Machine-learning estimates, not calculations

## film of cubic RuAl(100) on rhombohedral KLuS$_2$(10$\bar{1}$1)
ML-predicted r2SCAN+rVV10 results
remark: this method failed a lab check: work of separation
work of separation per unit area: 1.49 J/m^2